PdIn/Si(110) by ML-DFT-r2SCAN → interfacial energy per unit area (γ<sub>int</sub>) 0.62 J/m2